compound	space group	theory	calculated density [g/cm³]
KPtZn	Imma	ML-r²SCAN+rVV10	8.14
Mg4Si3Ir4	#68	ML-r²SCAN+rVV10	9.03
BeFeHf35Ge35	#1	ML-r²SCAN	11.1
CeCoSi2	Pbcm	ML-r²SCAN	6.36
CaGe35Sb18P18	#156	ML-r²SCAN	4.86
In2Y2SrO7	#136	ML-r²SCAN	5.93
Ni3CaSi2	#191	ML-r²SCAN	5.43
SrSb4Se4	#73	ML-vdW-DF3-opt2	5.57
CuCsTiF6	C2	ML-r²SCAN+U+rVV10	3.67
AlLiSiTe4	#6	ML-r²SCAN+D4	4.30
Be15Pt2Nb2	#166	ML-r²SCAN+rVV10	6.61
HfTiSi2AgO9	#2	ML-r²SCAN	5.34